## Zr4Rb5F21 (space group P21, monoclinic)
ML-r2SCAN meta-GGA results
electron effective mass m*: 21.5 mₑ

## LiYHfV2O9 (space group P-1)
ML-r²SCAN+U results
electron effective mass m*: 4.3 mₑ

## ScSiBO5 (space group P21, monoclinic)
ML-r2SCAN meta-GGA results
electron effective mass m*: 7.2 mₑ

## Ca4P2FCl (space group P2/m)
ML-r²SCAN+rVV10 results
electron effective mass m*: 0.48 mₑ

## MoCaF5 (space group C2/c, monoclinic)
ML-r²SCAN+U results
electron effective mass m*: 1.27 mₑ

## C17H15BrO3 (space group P-1, triclinic)
ML-r²SCAN+rVV10 results
electron effective mass m*: 7.9 mₑ

## PuP3NO7F8 (space group C2, monoclinic)
ML-r²SCAN+rVV10 results
electron effective mass m*: 41 mₑ

## Ag2Lu5Se3Cl3O13 (space group Pnma, orthorhombic)
ML-r2SCAN meta-GGA results
electron effective mass m*: 2.26 mₑ

## Ga4Zn2ZrHfS12 (space group C2/m, monoclinic)
ML-r2SCAN meta-GGA results
electron effective mass m*: 0.64 mₑ

## C8H6Cl3NO (space group P-1)
ML-r²SCAN+rVV10 results
electron effective mass m*: 5.5 mₑ

## Ni2Cd3Cr4O20 (space group P-1, triclinic)
ML-r²SCAN+U+rVV10 results
electron effective mass m*: 16.8 mₑ

## Mo8NiCa7O32 (space group P1, triclinic)
ML-r2SCAN meta-GGA results
electron effective mass m*: 11.2 mₑ

## K6Rb3Te4H18Rh3W2 (space group P1, triclinic)
ML-r2SCAN meta-GGA results
electron effective mass m*: 1.63 mₑ

## Rh2AgCa4RbF12 (space group P3121, trigonal)
ML-r2SCAN meta-GGA results
electron effective mass m*: 6.2 mₑ

## BaSc2Sb2Se7 (space group Cm)
ML-r2SCAN meta-GGA results
electron effective mass m*: 0.55 mₑ

## Ac7H7CO9 (space group C2, monoclinic)
ML-r2SCAN meta-GGA results
electron effective mass m*: 1.27 mₑ